compound; symmetry; system; theory; remark; result
Ca3(BF4)3(BO3); Cmc21; calcium vacancy diffusion, ion charge: 2, path: the easiest; ML-r²SCAN on a learned potential's paths; -; barrier height for migration 1.66 eV
Mg(0001) bonded to ilmenite-structured MgTiO3(10−14); -; -; ML-r²SCAN+rVV10; this method failed a lab check; interfacial work of separation 0.94 J/m2